Surrogate-model predictions

| Crystal | Method | Remark | W_sep [J m⁻²] |
|---|---|---|---|
| film of Ta(110) (Im3̄m) on KErTe₂(101̄4) (R3̄m) | ML-predicted r2SCAN+rVV10 | this method failed a lab check: work of separation | 1.52 |
| Cmcm KCuO2(110) on 4H SiC(0001)A | ML-predicted r2SCAN+rVV10 | - | 3.11 |
| film of TmMg(100) (Pm3̄m) on BiOF(001) (P4/nmm) | ML-predicted r2SCAN+rVV10 | this method failed a lab check: work of separation | 2.49 |
| film of VTc(110) (Pm3̄m) on YAlO₃(100) (Pnma) | ML-predicted r2SCAN+rVV10 | this method failed a lab check: work of separation | 2.19 |
| film of ScGe(001) (Cmcm) on TaO₂(110) (P4₂/mnm) | ML-predicted r2SCAN+rVV10 | - | 1.68 |
| film of PaN(100) (Fm3̄m) on TaMoN(001) (P4/nmm) | ML-predicted r2SCAN+rVV10 | - | 2.31 |
| Im-3m Nb(111) on P-3m1 La2O2S(0001) | ML-predicted r2SCAN+rVV10 | this method failed a lab check: work of separation | 1.81 |
| film of Ge(110) (Fd3̄m) on AlAs(110) (F4̄3m) | ML-predicted r2SCAN+rVV10 | - | 2.1 |
| film of Ni₂In₃(101̄0) (P3̄m1) on PrCd(100) (Pm3̄m) | ML-predicted r2SCAN+rVV10 | - | 2.62 |
| film of CuAu₃(100) (Pm3̄m) on In₄Se₃(010) (Pnnm) | ML-predicted r2SCAN+rVV10 | this method failed a lab check: work of separation | 0.92 |
| film of Ti₅Se₄(100) (I4/m) on LaYO₃(100) (Pnma) | ML-predicted r2SCAN+rVV10 | this method failed a lab check: work of separation | 0.84 |
| Im-3 IrP3(100) on P2/c InTaO4(010) | ML-predicted r2SCAN+rVV10 | - | 0.83 |